Machine-learning estimates, not calculations

Crystal  Space group  Case  Theory  Remark  Result
monoclinic HfO2  P21/c  pair made of vanadium at an interstitial site and Mo at the Hf position  ML-HSE06  shallow levels aren't counted  trap level E_t − E_v (2+/1+) 3.12 eV
4H-SiC  P63mc  Ag on Si's site next to Y on Si's site  ML-predicted HSE06  -  complex binding energy (isolated defects minus complex) for Ag_Si^1+ + Y_Si^0 ⇌ (Ag_Si–Y_Si)^1+ 0.37 eV